Surrogate-model predictions

formula & symmetry & system & functional & result \\
\hline
LiTaO3 & - & -1 state of N_O + V_O complex, rhombohedral & ML-predicted r2SCAN & diffusion barrier 3.33 eV \\
In2O3 & - & As_O with a neighbouring V_O [+1], bixbyite & ML-predicted r2SCAN & hopping barrier for long-range diffusion 2.37 eV \\
Ir & - & Cr_Ir + V_Ir complex, fcc & surrogate r2SCAN & hopping barrier for long-range diffusion 2.39 eV \\
GaSb & F-43m & substitutional Li on the Ga sublattice diffusing with a Ga vacancy in the +1 charge state, zinc-blende & ML-r2SCAN & rate-limiting migration barrier 1.21 eV \\
Nb & Im-3m & vacancy-mediated P diffusion, bcc, on Nb's site, paired with a vacancy of Nb & ML-estimated r2SCAN & migration barrier 1.08 eV \\
ZrN & - & Pd_N + V_N complex, rock-salt & ML-estimated r2SCAN & migration barrier 3.61 eV \\
GeO2 & P42/mnm & C interstitial carrying total charge -2, rutile & ML-r2SCAN & diffusion barrier 1.89 eV \\
zinc-blende ZnTe & - & -1 state of H(i) & ML-r2SCAN & migration barrier 0.88 eV \\
Ge & Fd-3m & F migration by the vacancy mechanism, diamond-cubic, on Ge's site, paired with a vacancy of Ge, charge -1 & surrogate HSE06 & diffusion barrier 1.38 eV \\
monoclinic ZrO2 & - & -4 state of C on Zr moving with a neighbouring V_Zr & estimated r2SCAN & migration barrier 2.38 eV \\
Y2O3 & Ia-3 & Cl migration by the interstitial mechanism, bixbyite, charge +1 & ML-r2SCAN & kinetic barrier to long-range diffusion 1.67 eV \\
TiN & - & substitutional Br on the Ti sublattice diffusing with a Ti vacancy, rock-salt & estimated r2SCAN & energy barrier for diffusion (excluding formation) 3.89 eV \\
Y3Al5O12 & Ia-3d & interstitial In atoms carrying total charge +3, garnet & surrogate r2SCAN & energy barrier for diffusion (excluding formation) 1.01 eV \\
zinc-blende ZnS & - & mobile interstitial Sb [-1] & ML-estimated HSE06 & activation energy for migration 0.76 eV \\
MoS2 & P63/mmc & P on interstitial sites, q = 0, bulk 2H & ML-predicted r2SCAN & migration barrier 0.83 eV \\
cuprite Cu2O & - & Ar in interstitial configuration [0] & surrogate r2SCAN & migration energy 0.3 eV \\
AlN & P63mc & interstitial Ti atoms in the 0 charge state, wurtzite & ML-predicted r2SCAN & migration barrier 2.2 eV \\
β-Ga2O3 & - & N in interstitial configuration carrying total charge +5 & estimated r2SCAN & hopping barrier for long-range diffusion 1.84 eV \\
SiC & - & Cu(Si) diffusing via V(Si) in charge state +1, 4H & ML-HSE06 & long-range migration barrier 4.51 eV \\
SnO2 & P42/mnm & Mn migration by the vacancy mechanism, rutile, on Sn's site, paired with a vacancy of Sn, charge -4 & ML-HSE06 & migration energy 2.69 eV \\
YOF & R-3m & +1 state of Pt_int, rhombohedral & ML-predicted HSE06 & migration barrier 1.29 eV \\
CdTe & F-43m & Y_i in charge state +3, zinc-blende & ML-predicted r2SCAN & migration barrier 1.21 eV \\
Al2O3 & R-3c & Sr migration by the interstitial mechanism, corundum, charge +2 & ML-r2SCAN & diffusion barrier 2.85 eV \\
rock-salt TiC & - & I_C-V_C pair & ML-r2SCAN & migration energy 5.06 eV \\
hexagonal La2O3 & - & Cl_O–V_O pair in the +1 charge state & ML-r2SCAN & hopping barrier for long-range diffusion 2.56 eV \\
SiGe & F-43m & diffusing Ag interstitials [0], ordered zinc-blende & estimated HSE06 & rate-limiting migration barrier 0.5 eV \\
LaAlO3 & R-3c & interstitial H diffusion, rhombohedral, charge -1 & ML-estimated r2SCAN & diffusion barrier 1 eV \\
TiO2 & P42/mnm & interstitial zinc diffusion, rutile, charge 0 & ML-predicted HSE06 & migration barrier 0.66 eV \\
BAs & F-43m & interstitial Cr atoms in the +2 charge state, zinc-blende & ML-estimated r2SCAN & migration enthalpy 2.03 eV \\
MgO & Fm-3m & interstitial Ag diffusion, rock-salt, charge +2 & ML-predicted r2SCAN & migration energy 0.87 eV \\
zinc-blende AlAs & - & mobile interstitial Bi in charge state +1 & estimated HSE06 & migration barrier 1.2 eV \\
bulk 2H-WSe2 & - & Hf_i, q = +4 & surrogate r2SCAN & hopping barrier for long-range diffusion 1.69 eV \\